Learned estimates of DFT results for known or invented materials.

Crystal  Theory  Remark  Separation work [J m⁻²]
As(0001)/NiSi2(111) stack  ML-r²SCAN+rVV10  this method failed a lab check  0.8
Y2C(0001)/Tc(0001) stack  ML-r²SCAN+rVV10  this method failed a lab check  3.2
Na2S5(110)/NaCl(110) stack  ML-r²SCAN+rVV10  this method failed a lab check  0.3
SmRh(100)/Ca2PI(10-14) stack, fit 2  ML-r²SCAN+rVV10  this method failed a lab check  1.8
La2O2Te(101)/BaTiF6(01-12) stack, fit 2  ML-r²SCAN+rVV10  this method failed a lab check  0.6
YB4(001)/KMgF3(100) stack  ML-r²SCAN+rVV10  this method failed a lab check  1.1
TeO3(10-11)/CuBS2(103) stack, fit 2  ML-r²SCAN+rVV10  this method failed a lab check  2.1
rhombohedral Ga2O3(0001)/Al4CO4(010) stack  ML-r²SCAN+rVV10  this method failed a lab check  1.4
FeSe2(010)/Pd(100) stack  ML-r²SCAN+rVV10  this method failed a lab check  2.5
SiO2(100) (I-42d)/CuAu3(111) stack  ML-r²SCAN+rVV10  this method failed a lab check  1.7
BeTe(110)/Bi4Si3O12(100) stack  ML-r²SCAN+rVV10  this method failed a lab check  0.8
ZrSi(010)/InS(010) stack  ML-r²SCAN+rVV10  this method failed a lab check  1.6
KLaO2(10-14)/BAs(111)B stack  ML-r²SCAN+rVV10  this method failed a lab check  1.4
Mg2SiO4(101)/Ba2ZnN2(101) stack, fit 2  ML-r²SCAN+rVV10  this method failed a lab check  1.9
Pm-3m RbAu(110) on I4/mmm Sr2TiO4(001)  ML-r²SCAN+rVV10  this method failed a lab check  0.5
hexagonal Co(10-10)/GaAs(100) stack  ML-r²SCAN+rVV10  this method failed a lab check  2.6
C2/m NbAs2(20-1) on P42/mnm RuO2(100), fit 3  ML-r²SCAN+rVV10  this method failed a lab check  2.0
SnO2(110)/Ca3BiN(110) stack, fit 3  ML-r²SCAN+rVV10  this method failed a lab check  1.5
Pnma YF3(010) on Pm-3m ZrRu(100)  ML-r²SCAN+rVV10  this method failed a lab check  1.1
Pnma MoO3(100) on F-43m InP(110)  ML-r²SCAN+rVV10  this method failed a lab check  0.4
monoclinic BiVO4(110)/BaSi2O5(100) stack  ML-r²SCAN+rVV10  this method failed a lab check  0.8
Re(10-10)/ScSb(100) stack  ML-r²SCAN+rVV10  this method failed a lab check  2.8
Bi2SiO5(100)/WC(10-10) stack  ML-r²SCAN+rVV10  this method failed a lab check  1.9
Fm-3m TaC(100) on Fm-3m SnF3(100)  ML-r²SCAN+rVV10  this method failed a lab check  0.8
Fm-3m NiSi2(110) on C2/m Al2O3(100)  ML-r²SCAN+rVV10  this method failed a lab check  0.4
HgI2(001)/B6As(01-12) stack  ML-r²SCAN+rVV10  this method failed a lab check  1.1
Fd-3m La2Hf2O7(110) on Fm-3m NaCl(110), fit 3  ML-r²SCAN+rVV10  this method failed a lab check  0.5
Fm-3m GeTe(111) on I4/mmm Pa(110)  ML-r²SCAN+rVV10  this method failed a lab check  2.1
TaRu(110)/rhombohedral InSe(0001) stack  ML-r²SCAN+rVV10  this method failed a lab check  1.7
SrSe(100)/α-W(110) stack, fit 3  ML-r²SCAN+rVV10  this method failed a lab check  1.3
YMg(100)/TiC(100) stack  ML-r²SCAN+rVV10  this method failed a lab check  2.5
RbAu(110)/CsF(100) stack  ML-r²SCAN+rVV10  this method failed a lab check  0.3